| Crystal | Space group | System | Functional | Remark | Result |
|---|---|---|---|---|---|
| AuBiO<sub>2</sub> | Cmcm, orthorhombic | temperature: 300 | ML-r2SCAN meta-GGA | - | mean lattice thermal conductivity with one isotope of each element at 300 K by the Boltzmann equation in r2SCAN 4.5 W/(m K) |
| La6P2CTe3 | C2/m | - | ML-r2SCAN+rVV10 | - | formation energy -1.63 eV per atom |
| Mg | P63/mmc | (10-11) surface | an ML model of the study of adsorption in HSE06 (starting from r2SCAN's structures) | - | adsorption energy of CO by HSE06 -0.59 eV |
| C15H10Br2W2O2 | P-1 | - | ML-r2SCAN+rVV10 | - | formation energy -0.13 eV per atom |
| Im-3m Mo(110) contact on Pnma YScO<sub>3</sub>(001) | - | - | ML-r2SCAN+rVV10 with HSE06 band edges | this method failed a lab check | electron barrier 2.31 eV |
| La(111)/LiNbO<sub>3</sub>(11−20) | - | - | ML-r2SCAN+rVV10 | this method failed a lab check | work of separation 2.13 J/m² |
| titanium | P6<sub>3</sub>/mmc, hexagonal | single magnesium impurity atom | ML-r2SCAN meta-GGA | - | heat of solution from its element 0.65 eV |
| NaNbO<sub>3</sub>–YGa<sub>x</sub>Lu<sub>1−x</sub>O<sub>3</sub> (x = 0.75) heterointerface grown on GdScO<sub>3</sub>(001) | - | - | an ML model of a dielectric-dependent hybrid + SOC | this method failed a lab check | electron barrier from the first layer into the second 2.83 eV |
| MgBeZn<sub>2</sub>Se<sub>4</sub> | I-4, tetragonal | (110) surface | ML-r2SCAN+rVV10 | - | surface energy 0.61 J/m² |
| Al<sub>2</sub>In<sub>4</sub>Te<sub>9</sub> | I-42d, tetragonal | - | ML-HSE06+D3 | - | static dielectric constant 11.3 |
| amorphous C oxynitride with 53% N | - | - | ML-r2SCAN+rVV10 | a learned potential made the glass | formation energy -0.91 eV/atom |
| Pt(001)/AlPO<sub>4</sub>(10−12) | - | - | ML-r2SCAN+rVV10 with HSE06 band edges | - | electron barrier 3.66 eV |